These calculated values have been blurred a little, so none is exact

crystal	space group	system	method	remark	result
Si-I	-	S on Si's site next to interstitial F	approximate HSE06	-	binding energy with pair and constituents neutral 1.81 eV
4H-SiC	P63mc	Al_Si-As_Si pair	approximate HSE06	-	binding energy (positive if they attract) (Al_Si(-1) + As_Si(+1) → Al_Si–As_Si(0)) 0.36 eV
HfZrO4	Pc	nearest-neighbor pair of an oxygen atom at an interstitial site and tungsten replacing a hafnium atom, an ordered alloy	approximate HSE06	-	binding energy (positive if they attract) (W_Hf(+1) + O_i(-2) → W_Hf–O_i(-1)) 0.39 eV
α-Al2O3	-	substitutional Si on the Al sublattice beside Hf on the Al site	approximate HSE06	-	charge-conserving binding energy for Hf_Al(+1) + Si_Al(+1) → Hf_Al–Si_Al(+2) -0.42 eV
wurtzite GaN	-	nearest-neighbour pair of the C_N substitutional defect and an empty Ga lattice site	approximate HSE06	C_N–v_Ga(+2) can rearrange into a lower defect; C_N–v_Ga can rearrange into a lower defect	binding energy at E_F = mid-gap 1.79 eV
HfO2	Pca21	complex of C on the O site and a N atom occupying an O site	approximate HSE06	-	energy released by the reaction C_O(0) + N_O(-1) → C_O–N_O(-1) 1.59 eV
h-BN	P63/mmc	B vacancy paired with the N vacancy	approximate HSE06	the host may rearrange around v_B–v_N(+2); v_B can rearrange into a lower defect	fixed-charge binding energy for v_B(0) + v_N(+1) + h⁺ → v_B–v_N(+2) 3.91 eV
β-Ga2O3	-	Al_Ga substitutional defect immediately neighbouring Be on the Ga sublattice	approximate HSE06	-	energy lowering upon pairing, Al_Ga(0) + Be_Ga(0) → Al_Ga–Be_Ga(0) 0.03 eV